# Values estimated by a neural network for materials that may not exist (not first-principles results)

Calculations on tetragonal Al12H28IN (No. 82) with ML-r2SCAN+rVV10 yield a m_h* of 4 m_e.
With ML-r2SCAN+rVV10, we obtain for monoclinic scandium bismuth telluride ScBi3Te6 (No. 11) a m_h* of 0.8 m_e.